README: all listed values are machine-learned estimates of what the stated method would give and should not be cited as calculations or measurements. Some random noise has been added.

For a system consisting of the defect in Si-I made by adding an interstitial Ni atom to a single BV defect (remark: all defects neutral), the ML-estimated DFT-HSE06 incremental interstitial binding energy is 3.93 eV.
Within the ML-estimated DFT-HSE06 approximation, the binding energy Eb (> 0 is attractive) for neutral pair from neutral constituents for a vacancy of Si next to interstitial Cu in diamond cubic Si (Fd-3m) takes the value 3.21 eV.
The ML-estimated DFT-r2SCAN prediction for the segregation energy (minimum dopant energy over interface sites minus its energy within the semiconductor) of a substitutional Ge atom at an interface site in the RhSi (FeSi type)/Si(100) stack (remark: an idealized interface) is 0.0 eV.
Checked the ML-estimated DFT-HSE06 binding energy of the added interstitial for a single Nb interstitial attached to a single As4V defect in diamond cubic Si (Fd-3m) (remark: all defects neutral) and got 1.5 eV.
Estimated binding energy (> 0 is attractive) for neutral defects for a substitutional copper dopant adjacent to a substitutional phosphorus dopant in germanium (ML-estimated DFT-HSE06): 1.7 eV.
The ML-estimated DFT-r2SCAN result for the energy of segregation (dopant at the optimal interface site minus dopant in the semiconductor) of a single Cr interstitial at the interface between RhGa and Si(111) (remark: an idealized interface) is about -1.63 eV.
ML-estimated DFT-r2SCAN segregation energy (minimum dopant energy over interface sites minus its energy within the semiconductor) for an interface between HfTiO₄ and Si(100) containing one O atom in an interstitial position (remark: an idealized interface; a learned potential made the glass): -0.3 eV.
Density functional theory with ML-estimated r2SCAN+rVV10 puts the relaxed separation work for an overlayer of Mg(0001) on Hf-terminated SrHfO₃(101) with Cr at 0.87 monolayer coverage at the buried interface (remark: this method failed a lab check: a work of adhesion's change between two substrates) at 1.7 J/m2.
The ML-estimated DFT-HSE06 value of the binding energy E_b (neutral pair from neutral constituents, energy cost of separating the pair) for Ga on Sn's site next to interstitial Cu in rutile SnO2 (P42/mnm) is about 2.94 eV.
